Surrogate-model predictions for known or invented materials (not calculations)

With ML-r2SCAN+rVV10, we obtain for C$_5$H$_3$NOS [P$\bar{1}$] a vib. free energy (600 K) of 111 meV/atom.

Calculations on C$_{17}$H$_{16}$N$_2$ [P$\bar{1}$] with ML-r2SCAN meta-GGA yield a vib. free energy (600 K) of 141 meV/atom.

With ML-r2SCAN meta-GGA, we obtain for LaRhGa2 [Cmcm] a vib. free energy (600 K) of -202 meV/atom.

With ML-r2SCAN meta-GGA, we obtain for CoTe [P6$_3$/mmc] a vib. free energy (600 K) of -187 meV/atom.

Calculations on Al$_2$SeO$_5$ [Cmc2$_1$] with ML-r2SCAN meta-GGA yield a vib. free energy (600 K) of -9 meV/atom.

Calculations on MnRhSi [Pnma] with ML-r2SCAN meta-GGA yield a vib. free energy (600 K) of -111 meV/atom.

With ML-r2SCAN+U, we obtain for NiSbAsO4 [Pmc21] a vib. free energy (600 K) of -66 meV/atom.

With ML-r2SCAN+rVV10, we obtain for Hg$_3$S$_2$Cl$_2$ [I2$_1$3] a vib. free energy (600 K) of -216 meV/atom.